Machine-learning estimates, not calculations

estimated r2SCAN+rVV10 predicts that a film of cubic AcH2 (111) on cubic TmMg (100) has a work of separation per unit area of 1.63 J/m^2. estimated r2SCAN+rVV10 gives a film of cubic YZn (100) on W (100) (Im-3m) a work of separation per unit area of 4.04 J/m^2. estimated r2SCAN+rVV10 gives a film of hexagonal Pr (0001) on hexagonal Ti3Al (0001) a work of separation per unit area of 2.65 J/m^2. estimated r2SCAN+rVV10 gives a film of cubic NiAl (110) on tetragonal SrNb4O6 (001) a work of separation per unit area of 1.53 J/m^2. estimated r2SCAN+rVV10 predicts that a film of trigonal CaZn2As2 (0001) on trigonal SrSb2O6 (11-20) has a work of separation per unit area of 0.89 J/m^2. estimated r2SCAN+rVV10 gives a film of cubic Pb (100) on cubic NbN (100) a work of separation per unit area of 1.05 J/m^2. estimated r2SCAN+rVV10 predicts that P6/mmm VB2(10-11) on I4/mcm Ta2Ni(101) has a work of separation per unit area of 4.6 J/m^2. estimated r2SCAN+rVV10 gives a film of orthorhombic CoGe2 (201) on hexagonal Cd (0001) a work of separation per unit area of 1.12 J/m^2. estimated r2SCAN+rVV10 predicts that a film of orthorhombic NiB (010) on tetragonal Co2B (101) has a work of separation per unit area of 3.75 J/m^2. estimated r2SCAN+rVV10 gives a film of orthorhombic Pt3Ge2 (001) on monoclinic Ag2ZnSiS4 (010) (remark: this method failed a lab check: work of separation) a work of separation per unit area of 0.71 J/m^2. estimated r2SCAN+rVV10 predicts that a film of tetragonal Mo5Ge3 (101) on cubic Ta (110) has a work of separation per unit area of 4.61 J/m^2. estimated r2SCAN+rVV10 gives a film of tetragonal Ca4Bi2O (001) on cubic SrCl2 (110) a work of separation per unit area of 0.72 J/m^2. estimated r2SCAN+rVV10 gives a film of cubic Mo3Si (110) on cubic GaSb (110) (remark: this method failed a lab check: work of separation) a work of separation per unit area of 3.23 J/m^2. estimated r2SCAN+rVV10 predicts that a film of hexagonal V2GaC (0001) on monoclinic Hf2Te (001) has a work of separation per unit area of 2.71 J/m^2. estimated r2SCAN+rVV10 predicts that a film of cubic Mo (100) on rhombohedral RbTbSe2 (10-14) (remark: this method failed a lab check: work of separation) has a work of separation per unit area of 1.52 J/m^2. estimated r2SCAN+rVV10 predicts that a film of cubic ZnSe (100) on cubic KMgF3 (110) has a work of separation per unit area of 0.46 J/m^2. estimated r2SCAN+rVV10 predicts that a film of triclinic HfZrO4 (001) [baddeleyite (001)] on hexagonal CdSe (10-10) has a work of separation per unit area of 0.53 J/m^2. estimated r2SCAN+rVV10 predicts that a film of hexagonal Tm (10-11) on cubic Pt (111) has a work of separation per unit area of 5.26 J/m^2. estimated r2SCAN+rVV10 predicts that Fm-3m Rh(111) on R-3m Ti8C5(01-15) has a work of separation per unit area of 4.58 J/m^2. estimated r2SCAN+rVV10 predicts that a film of tetragonal VNi3 (101) on cubic Ag (110) has a work of separation per unit area of 3.47 J/m^2. estimated r2SCAN+rVV10 predicts that a film of tetragonal V8N (110) on tetragonal CoPt (100) has a work of separation per unit area of 5.24 J/m^2. estimated r2SCAN+rVV10 predicts that P-3m1 PdTe2(0001) on Pnma MoGe2(001) has a work of separation per unit area of 1.82 J/m^2. estimated r2SCAN+rVV10 predicts that a film of cubic Li2Se (110) on tetragonal LaOBr (001) has a work of separation per unit area of 0.35 J/m^2. estimated r2SCAN+rVV10 gives a film of hexagonal HfB2 (11-20) on orthorhombic Ta3N5 (110) (remark: this method failed a lab check: work of separation) a work of separation per unit area of 3.56 J/m^2.